Values estimated by a neural network for materials that may not exist:

[ML-r2SCAN, quasi-harmonic to first order] Fe4Ga3PtSi16 (space group P4/mmm): average linear CTE at 300 K (r2SCAN) = 8.9 10⁻⁶/K
[ML-r2SCAN, quasi-harmonic to first order] Y3Ni4Ge2C2 (space group Immm): average linear CTE at 300 K (r2SCAN) = 9.8 10⁻⁶/K
[ML-r2SCAN, quasi-harmonic to first order] VZn3Ga3 (space group R-3m): average linear CTE at 300 K (r2SCAN) = 14.5 10⁻⁶/K
[ML-DFT-r2SCAN] GaAl3P4 (space group P-43m): average linear thermal expansivity at T = 300 K = 3.9 10⁻⁶/K
[ML-r2SCAN, quasi-harmonic to first order] Nd4Sb3 (space group I-43d): average linear CTE at 300 K (r2SCAN) = 12.7 10⁻⁶/K
[ML-r2SCAN, quasi-harmonic to first order] YbPtC2 (space group Amm2): average linear CTE at 300 K (r2SCAN) = 8.0 10⁻⁶/K
[ML-r2SCAN+rVV10, quasi-harmonic to first order] MnSc2Se2S2 (space group Imma): average linear CTE at 300 K (r2SCAN) = 10.3 10⁻⁶/K
[ML-r2SCAN, quasi-harmonic to first order] Mn2FeB4 (space group Immm): average linear CTE at 300 K (r2SCAN) = 7.9 10⁻⁶/K
[ML-r2SCAN, quasi-harmonic to first order] TaMn3Ni12 (space group P4/mmm): average linear CTE at 300 K (r2SCAN) = 10.4 10⁻⁶/K
[ML-r2SCAN, quasi-harmonic to first order] ScInO3 (space group P63/mmc): average linear CTE at 300 K (r2SCAN) = 6.1 10⁻⁶/K
[ML-DFT-r2SCAN] BaLi2Nb3Si3 (space group I4mm): average linear thermal expansivity at T = 300 K = 11.5 10⁻⁶/K
[ML-r2SCAN, quasi-harmonic to first order] PuGe (space group Pnma): average linear CTE at 300 K (r2SCAN) = 13.1 10⁻⁶/K
[ML-DFT-r2SCAN] samarium oxide (Sm2O3) (space group C2/m): average linear thermal expansivity at T = 300 K = 8.5 10⁻⁶/K
[ML-r2SCAN, quasi-harmonic to first order] Ca2LaScGa6O14 (space group P63/m): average linear CTE at 300 K (r2SCAN) = 7.2 10⁻⁶/K
[ML-DFT-r2SCAN] HfTiSi4 (space group P-6m2): average linear thermal expansivity at T = 300 K = 8.7 10⁻⁶/K
[ML-r2SCAN, quasi-harmonic to first order] MnBa4Si3 (space group R-3m): average linear CTE at 300 K (r2SCAN) = 16.0 10⁻⁶/K